{"compound": "N4Ir5Ga", "space_group": "P4/mmm", "method": "ML-DFT-r2SCAN", "plasmonic quality factor −ε1/ε2 at 633 nm": 0.18}
{"compound": "CsHSeO3", "space_group": "P-1", "system": "at 300 kelvin", "method": "ML-DFT-r2SCAN", "ω at 90% κph accumulation [cm-1]": 122}